Predictions of a model fitted to DFT for real and hypothetical materials (not simulated directly):

| crystal | symmetry | system | functional | result |
|---|---|---|---|---|
| InMg2BiTe2 | P3m1, no. 156 | (11-20) slab | ML-r2SCAN+rVV10 | ionisation energy 4.97 eV |
| Ag2MgCl4 | Cmmm | (001) surface | ML-r2SCAN+rVV10 | γ_surf 0.29 J/m² |
| Zn2BaP2 | P-3m1, no. 164 | (0001) slab | an ML model of the study of adsorption in HSE06+D4 (starting from r2SCAN's structures) | CO adsorption energy (HSE06+D4) -0.43 eV |
| Cs2H3PO8Se | P2_1/c, no. 14 | - | ML-r2SCAN | static k value 5.81 |
| Cr7YCa8F40 | P-1, no. 2 | - | ML-r2SCAN+U | formation enthalpy -3.67 eV per atom |
| LiF(100) (Fm-3m) on Rb2P3(111) (Fmmm) | - | - | ML-r2SCAN+rVV10 with HSE06 band edges | valence band offset ΔEv (positive if lower in Rb2P3) -6.39 eV |
| NiBi3Ga4 | P-43m, no. 215 | - | ML-r2SCAN+rVV10 | K0 56 GPa |
| Mn2GeTe3 | Cmc2_1, no. 36 | temperature: 300 | ML-r2SCAN+rVV10 | Tr(κL)/3 of the isotopically pure material at room temperature (BTE, r2SCAN functional) 1.79 W/(m·K) |